Estimates, from a fitted model

For each compound: ML-estimated melting point [kelvins]; ML-estimated formation energy [eV atom⁻¹]; ML-estimated incompressibility [GPa]; ML-estimated highest zone-centre phonon frequency [cm^-1]; ML-estimated Young's modulus [GPa]
BSbRu is 1600 -0.14 181 610 230
CsIrBr4 is 740 -1.0 13.0 240 17
TeZn3 is 830 -0.21 47.2 210 57
NaSn4 is 550 -0.15 35.0 160 30
H5C3N2OF is 350 -0.36 13.1 3300 19
VGe2 (vanadium digermanide) is 1400 -0.17 135 290 250
RhF2 is 1200 -1.6 118 470 79
Ag2As2Se6Sn is 730 -0.22 33.6 260 37